At the ML-r2SCAN+rVV10 level, a cubic LiZnN(110)/cubic ZnS(110) junction (remark: this method failed a lab check) shows a work of separation W<sub>sep</sub> of 1.06 J/m².
At the ML-r2SCAN level, Co<sub>6</sub>Al<sub>4</sub>NbSc (Ama2) shows a heat of formation of -0.36 eV/atom.